Surrogate-model predictions for possibly hypothetical materials

We ran ML-r2SCAN with HSE06 band edges on Ni on Ag's site in Ag3NSeO3 [R3c] (remark: further charges may be stable) and found that its (+/0) charge transition level above the VBM is 1.39 eV.

We ran ML-r2SCAN with HSE06 band edges on a N_O center in Li3SbO4 [P2/c, No. 13] (remark: further charges may be stable) and found that its (+/0) charge transition level above the VBM is 1.14 eV.

When a H_i center in silver cadmium gallium oxide AgCd2GaO4 [I-42m, No. 121] is calculated with ML-r2SCAN with HSE06 band edges (remark: further charges may be stable), the (+/0) charge transition level above the VBM is 0.98 eV.

We ran ML-r2SCAN with HSE06 band edges on interstitial I in Ra3Er2O5I2 [I4/mmm] (remark: further charges may be stable; 4f levels left out) and found that its (+/0) charge transition level above the VBM is 1.71 eV.

When a Se_P center in potassium calcium phosphide KCaP [P4/nmm, No. 129] is calculated with ML-DD-RSH-CAM (remark: further charges may be stable), the (+/0) charge transition level above the VBM is 2.82 eV.

When a Mn_Sn center in hafnium tin sulfide HfSnS3 [Pnma, No. 62] is calculated with ML-HSE06 (remark: further charges may be stable), the (+/0) charge transition level above the VBM is 0.07 eV.

We ran ML-HSE06 on an Ag_Se center in Bi2Ca5Se2S6 [P-3m1, No. 164] (remark: further charges may be stable) and found that its (+/0) charge transition level above the VBM is 0.85 eV.

When a H_i center in Tl4HgP4S [R3m, No. 160] is calculated with ML-r2SCAN+rVV10 with HSE06 band edges (remark: further charges may be stable), the (+/0) charge transition level above the VBM is 0.40 eV.

When a Mo_As center in NaHf2As3O12 [R-3c, No. 167] is calculated with ML-HSE06 (remark: further charges may be stable), the (+/0) charge transition level above the VBM is 4.00 eV.

When substitutional Tb on the Cu site in AlCuBaSi2S7 [P21] is calculated with ML-HSE06 (remark: further charges may be stable; 4f levels left out), the (+/0) charge transition level above the VBM is 2.07 eV.

We ran ML-HSE06 on an Y_La center in lanthanum tantalum oxide LaTa3O9 [C2/m, No. 12] (remark: further charges may be stable) and found that its (+/0) charge transition level above the VBM is 0.57 eV.

We ran ML-HSE06 on a Ca_Cd center in cadmium beryllium selenide Cd3BeSe4 [P-43m, No. 215] (remark: further charges may be stable) and found that its (+/0) charge transition level above the VBM is 0.01 eV.

We ran ML-r2SCAN with HSE06 band edges on a Va_O center in InGeO3 [P-31m, No. 162] (remark: further charges may be stable) and found that its (+/0) charge transition level above the VBM is 1.32 eV.

We ran ML-HSE06 on a Sr_i center in SrSiN2 [P21/c, No. 14] (remark: further charges may be stable) and found that its (+/0) charge transition level above the VBM is 3.62 eV.

We ran ML-HSE06 on Br on Te's site in SrGeTeO6 [P312] (remark: further charges may be stable) and found that its (+/0) charge transition level above the VBM is 2.00 eV.

We ran ML-DD-RSH-CAM on a Va_O center in bismuth oxide Bi2O3 [Ia-3, No. 206] (remark: further charges may be stable) and found that its (+/0) charge transition level above the VBM is 2.84 eV.

We ran ML-DD-RSH-CAM on a Li_i center in copper aluminum oxide CuAlO2 [P63/mmc, No. 194] (remark: further charges may be stable) and found that its (+/0) charge transition level above the VBM is 3.93 eV.

We ran ML-r2SCAN with HSE06 band edges on an Al_Zn center in ordered inverse spinel TiZn2O4 (remark: further charges may be stable) and found that its (+/0) charge transition level above the VBM is 3.59 eV.

We ran ML-r2SCAN with HSE06 band edges on a N_O center in gold gallium oxide Au3GaO6 [P-1, No. 2] (remark: further charges may be stable) and found that its (+/0) charge transition level above the VBM is 0.16 eV.

We ran ML-HSE06 on N on As's site in BeCdSn2As4 [I-4] (remark: further charges may be stable) and found that its (+/0) charge transition level above the VBM is 0.01 eV.

When Mg on Cu's site in RbCu2VS4 [Ama2] is calculated with ML-r2SCAN with HSE06 band edges (remark: further charges may be stable), the (+/0) charge transition level above the VBM is 0.99 eV.

We ran ML-DD-RSH-CAM on an Al_Zn center in Zn4BeSe4S [Imm2, No. 44] (remark: further charges may be stable) and found that its (+/0) charge transition level above the VBM is 3.45 eV.

We ran ML-r2SCAN with HSE06 band edges on a Ru_Hf center in hafnium zirconium oxide Hf3ZrO8 [P1, No. 1] (remark: further charges may be stable) and found that its (+/0) charge transition level above the VBM is 1.78 eV.

When a N_O center in MoB2O6 [C2, No. 5] is calculated with ML-r2SCAN with HSE06 band edges (remark: further charges may be stable), the (+/0) charge transition level above the VBM is 1.01 eV.

We ran ML-r2SCAN+rVV10 with HSE06 band edges on a F_Te center in InGeTe3 [P-31m, No. 162] (remark: further charges may be stable) and found that its (+/0) charge transition level above the VBM is 0.90 eV.

When an Al_Ge center in Ge3TeSe2 [P3m1, No. 156] is calculated with ML-HSE06 (remark: further charges may be stable), the (+/0) charge transition level above the VBM is 0.40 eV.

When Te on Ca's site in Hg3CaTe4 [I-42m] is calculated with ML-HSE06 (remark: further charges may be stable), the (+/0) charge transition level above the VBM is 0.40 eV.

When a Dy_Os center in barium magnesium osmium hydride BaMg2OsH8 [P42/mmc, No. 131] is calculated with ML-DD-RSH-CAM (remark: further charges may be stable; 4f levels left out), the (+/0) charge transition level above the VBM is 2.33 eV.

We ran ML-r2SCAN with HSE06 band edges on a H_i center in tin oxide SnO2 [P42/mnm, No. 136] (remark: further charges may be stable) and found that its (+/0) charge transition level above the VBM is 2.80 eV.

We ran ML-r2SCAN+rVV10 with HSE06 band edges on a Se_F center in CuGaSeIF [R3m, No. 160] (remark: further charges may be stable) and found that its (+/0) charge transition level above the VBM is 0.26 eV.

When Nd on Zn's site in Zn4TeSe3 [P-43m] is calculated with ML-r2SCAN+rVV10 with HSE06 band edges (remark: further charges may be stable; 4f levels left out), the (+/0) charge transition level above the VBM is 2.08 eV.

We ran ML-r2SCAN with HSE06 band edges on O vacancy in Lu2MoO6 [P212121] (remark: further charges may be stable) and found that its (+/0) charge transition level above the VBM is 3.74 eV.